Properties predicted by machine learning for known or invented materials:

Zn7Cu12Sb8Pd5 (space group P4mm); ML-r2SCAN; ωp: 4.71 eV
LaYRu (space group I4mm); ML-r2SCAN+rVV10; ΔHf: -0.25 eV/atom
amorphous Ge27Sb53Se20 (at.%); ML-r2SCAN with HSE06's shift (remark: a learned potential made the glass; this method failed a lab check); estimated Tauc bandgap Eg: 0.27 eV
Mo(110)/SnO2(110) (rutile structure) interface; ML-r2SCAN+rVV10 (remark: this method failed a lab check); work of interfacial separation per unit area: 2.62 J/m^2
Ta(110)/YAlO3(100) (orthorhombic perovskite structure) interface; ML-r2SCAN+rVV10 with HSE06 band edges; n-type barrier height: 2.71 eV
I4/mmm VNi3(112)/R3m ZrCl2(0001) stack; ML-r2SCAN+rVV10 with HSE06 band edges (remark: this method failed a lab check); n-type barrier height: 1.00 eV
BaAgScS3 (space group P21/m); ML-r2SCAN and r2SCAN+rVV10; low-frequency dielectric constant: 16.2
monolayer Bi2Se3 on As(01-12); ML-r2SCAN+rVV10; unrelaxed work of separation W_sep: 0.33 J/m^2
Mg3TaV16O36 (space group P1); ML-r2SCAN+U; ΔHf: -2.55 eV/atom
Zn2In16Te7 (space group Immm), (011) surface; ML-r2SCAN+rVV10; surface energy γ: 0.41 J/m^2
Ru(0001)/YB2(10−11) (aluminium diboride structure) interface; ML-r2SCAN+rVV10 (remark: this method failed a lab check); work of interfacial separation per unit area: 3.75 J/m^2
R-3m NaErS2(10-14) on Fm-3m HoN(100); ML-r2SCAN+rVV10 with HSE06 band edges (remark: 4f levels left out); valence band step from the substrate to the film: -1.20 eV
LiBa2BiSe (space group P63/mmc); ML-r2SCAN; directionally averaged lattice thermal conductivity κl at room temperature for a monoisotopic composition (Peierls–Boltzmann equation, r2SCAN): 2.06 W/m-K
PtTe2/single-layer HfS2 junction; ML-r2SCAN+rVV10 with HSE06 band edges (remark: this method failed a lab check); n-type barrier height: 0.25 eV
Bi4Ti3O12 (space group Pc), H in an interstitial position; ML-HSE06 (remark: further charges may be stable); (0/−) level relative to the valence band maximum: 3.62 eV
Er(SO4)(OH) (space group P21/c); ML-HSE06; high-frequency dielectric constant: 2.87
(100) Tl2ZnGeTe4 surface (space group I-42m); ML-r2SCAN; surface energy γ: 0.17 J/m^2
AgPdCrO4 (space group P1); ML-r2SCAN; ΔHf: -1.12 eV/atom
(001) Cu3Sn surface (space group Pmmn); ML-RPBE; RPBE-calculated adsorption energy E_ads for CO: -0.41 eV
Al12Co8Si8Ir12C35 (space group Cm); ML-r2SCAN; bulk modulus B: 245 GPa
amorphous (SiO2)0.837(Ta2O5)0.105(Y2O3)0.058; an ML model of a learned potential; density (d): 3.36 g/cm³
AgGaTeS (space group Cc), neutral Ag vacancy, Ag-rich; ML-r2SCAN+rVV10; ΔEf: 0.59 eV
(110) Ca4In3Sn12Pt surface (space group I4mm); ML-RPBE; E_ads(O) from RPBE: -0.31 eV
CoAsO4 (space group P3121), As self-interstitial; ML-r2SCAN with HSE06 band edges (remark: further charges may be stable); (+/0) level relative to the valence band maximum: 3.45 eV